compound & symmetry & theory & energy of formation [eV/atom] \\
\hline
BiTe3 & P21/m, no. 11 & ML-r2SCAN+rVV10 & -0.06 \\
InSi29Ti29N & Cm, no. 8 & ML-r²SCAN & -0.77 \\
Au3MgCa3 & C2/m, no. 12 & ML-r²SCAN & -0.75 \\
YIr3Si2 & P6mm & ML-r²SCAN & -0.99 \\
Zn8Ta7O27HRu & Pm, no. 6 & ML-r2SCANh & -2.40 \\
ZnRh5Sc4 & P4/mmm, no. 123 & ML-r²SCAN & -0.99 \\
AgKRb2Cl4 & Pmmn, no. 59 & ML-r2SCAN+rVV10 & -1.85 \\
In2Sc2La2SeS & Pm, no. 6 & ML-r2SCAN+rVV10 & -1.36 \\
Ga5PdY3 & P-62m, no. 189 & ML-optB86b-vdW & -0.81 \\
Sn2O3F2 & C2/c, no. 15 & ML-r²SCAN & -2.11 \\
BiYNa4Cs2Cl12 & Cmce, no. 64 & ML-r2SCAN+rVV10 & -2.14 \\
Al3AgAsOF13 & P21/c & ML-r²SCAN & -3.04 \\